Estimates, from a fitted model

# ML-estimated highest phonon frequency [cm^-1]; ML-estimated Vickers hardness [GPa]; ML-estimated thermal conductivity [W/(m K)]; ML-estimated volume per atom [Å³]
Be3CrAs3 570, 6.9, 8, 14.79
SrNaAl3N4 847, 12, 3.8, 12.47
GaSb0.3P0.7 362, 7.4, 15, 22.5
RbCa2IO6 729, 3.7, 2.0, 15.47
NiN2 1133, 14, 32, 8.34
Mg2As1.29P0.71O7 1166, 6.7, 3.9, 11.38
LuGaO3 705, 13, 10, 11.96
SnVS3 392, 2.4, 1.7, 20.0
Sm(BrO3)3 871, 2.6, 1.4, 15.37
Nd2ZnRuO6 663, 10, 2.4, 12.16
Na2Zn0.6Cu0.4O2 647, 3.8, 2.9, 13.37
Na2NiC2 1745, 3.6, 4.7, 16.71
LiSrI3 204, 0.55, 0.50, 35.3
CdSiH2O4 2433, 4.0, 2.9, 10.56
RbKPdZn2 203, 1.1, 28, 30.9
YRh3B4O12 1282, 14, 6.9, 9.92
CdCSe3 950, 1.2, 1.3, 23.0
KGdSe2O8 908, 2.6, 2.3, 14.80
AgAlO1.6S0.4 815, 4.2, 1.4, 13.71
SnAs2Se4 237, 1.0, 0.9, 24.5
Mn1.68Ni0.32O 498, 6.0, 7.0, 11.81
Ge2Cl2O3 981, 2.6, 2.9, 20.3
SrBrCl 195, 0.46, 1.1, 28.6
Li4Ca2GeSe5 368, 2.3, 1.3, 21.4
Sm2MnCdO6 639, 8, 2.0, 12.32
Sr2LiBrO6 734, 4.8, 1.9, 12.02
Fe13C6Ti4Br2N5 883, 10, 5.7, 11.05
ZnCF3SO3 1609, 2.3, 1.4, 13.14
Si0.95Ga0.05 [#227] 525, 9, 29, 20.5
YTlO4 720, 7.8, 2.3, 12.97
Cs2MnCuC6N6 1979, 2.6, 1.6, 18.32
Cd3GeCl2O4 716, 2.4, 2.4, 16.56